Surrogate-model predictions

{"formula": "P-3m1 Sm2O2S(01-11) on P42/mmc PtS(110)", "xc": "ML-predicted r2SCAN+rVV10", "work of separation [J/m²]": 1.1}
{"formula": "R3m NiS(11-20) on P-3m1 MgCl2(0001)", "xc": "ML-predicted r2SCAN+rVV10", "remark": "this method failed a lab check: work of separation", "work of separation [J/m²]": 0.2}
{"formula": "orthorhombic LaYO3(100) covered by cubic V3Sb(110)", "xc": "ML-predicted r2SCAN+rVV10", "remark": "this method failed a lab check: work of separation", "work of separation [J/m²]": 2.4}
{"formula": "rhombohedral KPrO2(0001) covered by tetragonal Pt2Si(100)", "xc": "ML-predicted r2SCAN+rVV10", "remark": "this method failed a lab check: work of separation", "work of separation [J/m²]": 0.6}
{"formula": "cubic Si(111) covered by tetragonal Nb5Ge3(211)", "xc": "ML-predicted r2SCAN+rVV10", "remark": "this method failed a lab check: work of separation", "work of separation [J/m²]": 3.2}
{"formula": "Pd(111) on top of ZrSi(111)", "xc": "ML-predicted r2SCAN+rVV10", "remark": "this method has passed no lab check, and failed one on pairs that react", "work of separation [J/m²]": 4.1}
{"formula": "hexagonal SrP(10-10) covered by antifluorite Rh2P(100)", "xc": "ML-predicted r2SCAN+rVV10", "remark": "this method failed a lab check: work of separation", "work of separation [J/m²]": 3.1}
{"formula": "hexagonal CaAgP(10-10) covered by hexagonal ScTe(10-10)", "xc": "ML-predicted r2SCAN+rVV10", "remark": "this method failed a lab check: work of separation", "work of separation [J/m²]": 1.3}
{"formula": "rhombohedral NaTmS2(0001) covered by monoclinic MoTe2(001)", "xc": "ML-predicted r2SCAN+rVV10", "remark": "this method failed a lab check: work of separation", "work of separation [J/m²]": 0.3}
{"formula": "Pm-3m Cu3Au(100) on Fd-3m PrPt2(100)", "xc": "ML-predicted r2SCAN+rVV10", "work of separation [J/m²]": 3.3}
{"formula": "Fm-3m Al(111) on F-43m CuCl(111)A", "xc": "ML-predicted r2SCAN+rVV10", "remark": "this method failed a lab check: work of separation", "work of separation [J/m²]": 0.5}
{"formula": "Y(0001) on top of N-terminated Ti3AlN(001)", "xc": "ML-predicted r2SCAN+rVV10", "remark": "this method has passed no lab check, and failed one on pairs that react", "work of separation [J/m²]": 2.5}
{"formula": "cubic CsAu(110) covered by hexagonal InGaO3(0001)", "xc": "ML-predicted r2SCAN+rVV10", "work of separation [J/m²]": 0.7}
{"formula": "trigonal Sc2C(10-10) covered by cubic ZrRh3(111)", "xc": "ML-predicted r2SCAN+rVV10", "work of separation [J/m²]": 3}
{"formula": "P63/mmc Ta3AlC2(0001) on Pm-3m ZrRh3(111)", "xc": "ML-predicted r2SCAN+rVV10", "work of separation [J/m²]": 5.3}
{"formula": "I4/mmm ZrH2(101) on Pm-3m SrMg(111)", "xc": "ML-predicted r2SCAN+rVV10", "work of separation [J/m²]": 1.6}